Estimated by a model fitted to DFT

Task: estimate the ML-predicted r2SCAN+rVV10 result for kesterite-type Cu2ZnSnS4(100)/tetragonal K2HgO2(001).
Answer: ideal work of separation 0.26 J/m2

Task: estimate the ML-predicted r2SCAN+rVV10 result for cubic CoGa(110)/L12 ThRh3(111).
Answer: ideal work of separation 3.5 J/m2

Task: estimate the ML-predicted r2SCAN+rVV10 result for face-centered cubic Pd(111)/hexagonal PdTe(10-10).
Answer: ideal work of separation 2.27 J/m2

Q: What does ML-predicted r2SCAN+rVV10 give for rhombohedral Y2C(0001)/orthorhombic Cu3Ge(001)?
A: The ideal work of separation is 2.76 J/m2.

Task: estimate the ML-predicted r2SCAN+rVV10 result for hexagonal PdTe(10-10)/TaN(10-10) (P-62m).
Answer: ideal work of separation 2.01 J/m2

Q: What does ML-predicted r2SCAN+rVV10 give for rhombohedral InF3(0001)/trigonal SnSe2(0001)?
A: The ideal work of separation is 0.21 J/m2.

Q: What does ML-predicted r2SCAN+rVV10 give for Pm-3m ScPd3(110) on Pm-3n Mo3Ga(110)?
A: The ideal work of separation is 4.46 J/m2.

Task: estimate the ML-predicted r2SCAN+rVV10 result for C49 ZrSi2(010)/cubic V3Sn(100).
Answer: ideal work of separation 4.01 J/m2

Q: What does ML-predicted r2SCAN+rVV10 give for Fm-3m ScS(100) on Fm-3m Cs2TeCl6(111) (remark: this method failed a lab check: work of separation)?
A: The ideal work of separation is 0.97 J/m2.

Task: estimate the ML-predicted r2SCAN+rVV10 result for tetragonal Ba2TiSi2O8(100)/ε-GaSe(0001).
Answer: ideal work of separation 0.26 J/m2

Task: estimate the ML-predicted r2SCAN+rVV10 result for rhombohedral NiCl2(0001)/monoclinic MgV2O6(001).
Answer: ideal work of separation 0.21 J/m2

Task: estimate the ML-predicted r2SCAN+rVV10 result for tetragonal NbPd3(101)/orthorhombic NiGe(101).
Answer: ideal work of separation 4.03 J/m2

Q: What does ML-predicted r2SCAN+rVV10 give for Fm-3m YB12(110) on I4/mcm Mo2B(101)?
A: The ideal work of separation is 4.97 J/m2.

Task: estimate the ML-predicted r2SCAN+rVV10 result for hexagonal Ta3AlC2(0001)/t-ZrO2(101) (remark: this method failed a lab check: work of separation).
Answer: ideal work of separation 2.15 J/m2

Task: estimate the ML-predicted r2SCAN+rVV10 result for cubic K2Se(110)/cubic antiperovskite K3OI(110).
Answer: ideal work of separation 0.26 J/m2

Q: What does ML-predicted r2SCAN+rVV10 give for tetragonal CaMoO4(001)/layered perovskite Ca3Ti2O7(100)?
A: The ideal work of separation is 1.25 J/m2.